Predictions of a model fitted to DFT for real and hypothetical materials (not simulated directly):

With ML-HSE06 hybrid DFT, we obtain for SnIr7O16 in P-6m2 an estimated band gap of 0.00 eV.
Calculations on MgN3SmSr2 in P2_1 with ML-HSE06 hybrid DFT (remark: 4f levels left out) yield an estimated band gap of 2.08 eV.